# Learned estimates of DFT results for possibly hypothetical materials

ML-r2SCAN meta-GGA predicts that Cr₃Ru deposited on HfSiO₄, interfacial oxygen 4.5 nm⁻² (remark: a learned potential made the glass) has an unrelaxed interfacial separation energy per unit area of 1.5 J/m2.

ML-r2SCAN meta-GGA gives largely disordered Cd3Al on amorphous HfO2 (remark: a learned potential made the glass) an unrelaxed interfacial separation energy per unit area of 1.3 J/m2.